Estimated by a model fitted to DFT

A complex of an extra, interstitial hydrogen atom and a Li_i interstitial in α-SnO (P4/nmm) was studied in estimated HSE06, where its binding energy (positive if they attract) (H_i(+1) + Li_i(+1) → H_i–Li_i(+2)) equals -0.03 eV.